Neither calculated nor measured, every value below is a machine-learned model's estimate of what the named method would find. Some random noise has been added.

As for the In(101)/SiC(11-20) (4H structure) boundary decorated with C at 4.7 atoms per nm² (remark: this method failed its lab check), the impurity-modified work of separation with ML-r2SCAN+rVV10 comes out at 1.6 J/m².
In ML-r2SCAN, the relaxed adhesion energy (work per area to split the interface, minimized over which surface keeps the impurity) associated with the Pb(001)/Si-ended Mo3Si(110) (A15 structure) interface with C at an areal density of 6.0 nm^-2 (remark: not checked against measurements) is 0.8 J/m2.
Checked the ML-r2SCAN relaxed work of adhesion for Rh(111) on WO3(010) (monoclinic tungsten trioxide structure) with 0.53 ML of B where the two meet (remark: not checked against measurements) and got about 1.2 J/m².
Property: interfacial work of separation (both surfaces relaxed, impurity retained by the one that binds it more strongly); system: SrO(001) (rock salt structure) covered first with 11.8 atoms of Ti per square nanometre and then with In(101) (remark: this method failed a lab check: a work of adhesion's change between two substrates); ML-r2SCAN+rVV10 value: 1.43 J/m2.
Within ML-r2SCAN+rVV10, the relaxed separation work (lower of the values for leaving the impurity on the film or on the substrate) for the W(110)-on-CaF2(111) (fluorite structure) interface carrying 11.8 S atoms per square nanometre (remark: this method failed a lab check: a work of adhesion's change between two substrates) comes to 0.4 J/m2.
Using ML-r2SCAN, we find that the relaxed work of separation (impurity left on the energetically preferred surface) for the Fe(110)/CaO(001) (rock salt structure) junction incorporating 1.2e15 F atoms per square centimetre (remark: not checked against measurements) is about 0.49 J/m2.
